crystal  space group  method  remark  result
Cu(001) on TiO2(101) (rutile structure)  -  ML-r2SCAN+rVV10 with HSE06 band edges  -  n-type barrier height 0.42 eV
melt-quenched amorphous Sn35.5O51.6N12.9  -  ML-DFT (r2SCAN)  a learned potential made the glass  static relative permittivity ε_r 19.0
monolayer ZrS3 on Pb(111)  -  ML-r2SCAN+rVV10  -  unrelaxed separation energy per unit area 0.42 J m⁻²
Sr4ZnO  Cmcm  ML-DFT (r2SCAN)  -  shear modulus μ 12.9 GPa
cubic GaN(110)/cubic CsPbF3(110) heterostructure  -  ML-r2SCAN+rVV10 with HSE06 band edges  -  valence band lineup (GaN measured from CsPbF3) -0.66 eV
Fe3Bi(AsO4)4  Pm  ML-r2SCAN+U  -  predicted bandgap 2.30 eV
monoclinic Al2O3(100)/rhombohedral KPrO2(10-14)  -  ML-r2SCAN+rVV10  this method failed a lab check  work of separation 0.95 J m⁻²
NaLi3S2  Cmc21  ML-DFT (r2SCAN)  -  ΔH_f -1.42 eV per atom